Formula  Symmetry  Case  Functional  Defect formation energy [eV]
Hf₄TiN₄  I4/m  V_N⁰, N-rich limit  ML-r2SCAN  3.85
Sc₆Cr₂Os₃C₉  Imm2  V_Sc⁰, Sc-rich limit  ML-r2SCAN  4.52